Values estimated by a neural network for known or invented materials (not simulated directly).

Calculations on P42/mnm MnF2(101) on R-3m Al4C3(0001) with ML-r2SCAN+rVV10 (remark: this method failed a lab check) yield a work of separation of 0.95 J/m².
Calculations on P42/mnm SnO2(100) on P-4m2 InGaSb2(100) [zincblende (110)] with ML-r2SCAN+rVV10 (remark: this method failed a lab check) yield a work of separation of 0.95 J/m².
With ML-r2SCAN+rVV10, we obtain for a rhombohedral KLaTe2(0001)/cubic AlAs(110) junction (remark: this method failed a lab check) a work of separation of 0.19 J/m².
With ML-r2SCAN+rVV10, we obtain for a tetragonal CuAl2(110)/tetragonal TiAlN2(001) [rock salt (100)] junction (remark: this method failed a lab check) a work of separation of 2.03 J/m².
Calculations on an orthorhombic MgSiN2(010)/fcc Cu(111) junction, coincidence cell 4 with ML-r2SCAN+rVV10 (remark: this method failed a lab check) yield a work of separation of 1.92 J/m².
With ML-r2SCAN+rVV10, we obtain for an orthorhombic FeAl3Si2(001)/cubic TiRu(110) junction, coincidence cell 2 (remark: this method failed a lab check) a work of separation of 3.95 J/m².
With ML-r2SCAN+rVV10, we obtain for an orthorhombic Ni2Ge(001)/β-ThCl4(100) junction (remark: this method failed a lab check) a work of separation of 0.56 J/m².
Calculations on C2221 Y3TaO7(110) on Fdd2 Au2O3(110) with ML-r2SCAN+rVV10 (remark: this method failed a lab check) yield a work of separation of 2.39 J/m².
Calculations on a cubic NaBr(110)/cubic CoSi(111) junction with ML-r2SCAN+rVV10 (remark: this method failed a lab check) yield a work of separation of 0.78 J/m².
Calculations on a β-K2SO4(010)/orthorhombic CaTiO3(001) junction with ML-r2SCAN+rVV10 (remark: this method failed a lab check) yield a work of separation of 0.84 J/m².
Calculations on Pnma SrGd2O4(001) on R-3m RbLaO2(0001) with ML-r2SCAN+rVV10 (remark: this method failed a lab check) yield a work of separation of 0.29 J/m².
Calculations on a cubic YMg(100)/tetragonal FeGa3(001) junction with ML-r2SCAN+rVV10 (remark: this method failed a lab check) yield a work of separation of 3.32 J/m².
Calculations on Fm-3m Pt(111) on I-43m Ca4Al6O13(100) with ML-r2SCAN+rVV10 (remark: this method failed a lab check) yield a work of separation of 0.89 J/m².
With ML-r2SCAN+rVV10, we obtain for a cubic NaBr(100)/γ-Bi2MoO6(100) junction (remark: this method failed a lab check) a work of separation of 0.55 J/m².
Calculations on a trigonal CaMg2N2(0001)/tetragonal BaZrN2(001) junction with ML-r2SCAN+rVV10 (remark: this method failed a lab check) yield a work of separation of 1.05 J/m².
Calculations on Cmce CoGe2(110) on Fm-3m LiBr(100) with ML-r2SCAN+rVV10 (remark: this method failed a lab check) yield a work of separation of 0.39 J/m².